Neural-network predictions for possibly hypothetical materials:

CaMgPt6(1 1 0) slab (Fm-3m)
functional: ML-r²SCAN
surface energy: 1.57 J/m2

NiPd2S7 (C2/m)
functional: ML-r2SCAN+D4
predicted band gap: 0.00 eV

Pu3Mg8OsO16 (C2/m), (31-1) surface, from the bulk band edges
functional: ML-r²SCAN
ionization potential: 3.89 eV

C14H9IO2 (P-1)
functional: ML-r2SCAN+rVV10
predicted band gap: 2.52 eV

Ba(MnO)2F8·H2O (Fdd2)
functional: ML-GW (G₀W₀@r2SCAN)
predicted band gap: 5.21 eV

La2GaAs (Cmcm)
functional: ML-r2SCAN, quasi-harmonic to first order
mean linear thermal expansion at 300 K by r2SCAN: 11.1 10⁻⁶/K

interface between Au(111) and MgF2(100)
functional: ML-r2SCAN+rVV10 with HSE06 band edges
electron barrier: 3.25 eV

Ru(10-11)/ML HfS2
functional: ML-r2SCAN+rVV10
unrelaxed work of separation: 1.88 J/m²

C26H32N2 (P-1)
functional: ML-HSE06
predicted band gap: 3.58 eV

monolayer BiOI on Pt3Sn(111)
functional: ML-r2SCAN+rVV10
unrelaxed work of separation: 0.38 J/m²

Lu4PdCd (F-43m)
functional: ML-r²SCAN
predicted band gap: 0.00 eV

Al9Os2Pb6O22 (Fmmm)
functional: ML-r²SCAN
shear modulus: 61 GPa

Sn3Mo15Se19 (P21/c)
functional: ML-r²SCAN
formation energy: -0.56 eV/atom

Sc3Al3N (R-3m)
functional: ML-r²SCAN
resistivity at 300 K: 56 μΩ cm

Zn5In4Al4S17(1 2 0) slab (I-4)
functional: ML-r2SCAN+rVV10
ionization potential: 6.30 eV

RuIr2O7 (P21/c)
functional: ML-r2SCAN+rVV10
formation energy: -0.99 eV/atom

YGeSe (R-3m), (0001) surface
functional: ML-r2SCAN+rVV10
ionization potential: 5.76 eV

a-SiO2/a-HfO2 (Tl oxide layer, 10.9×10¹⁴ cations cm⁻²)
functional: ML-r²SCAN
remark: a learned potential made the glass; this method failed a lab check; the HfO2 is largely crystalline
threshold shift: -1.157 V

interface between Cu3Au(111) and YAlO3(001)
functional: ML-r2SCAN+rVV10
remark: this method failed a lab check
work of separation: 1.16 J/m²

PdSi64 (R-3m)
functional: ML-r²SCAN
bulk modulus: 96 GPa

Y4P3Ge (Cmmm)
functional: ML-r2SCAN+rVV10
bulk modulus: 87 GPa

RuBr3Cl (Cmcm)
functional: ML-r2SCAN+rVV10
hole mass: 3.05 m_e

ZrTiN2O (Pm)
functional: ML-r2SCAN+rVV10
predicted band gap: 1.33 eV

Au2PdIn(1 1 1) slab (F-43m)
functional: ML-r2SCAN+rVV10
surface energy: 1.26 J/m2